{"compound": "Zn2InPN4", "space_group": "Pmn21", "method": "ML-r2SCAN+rVV10", "shear modulus [GPa]": 88}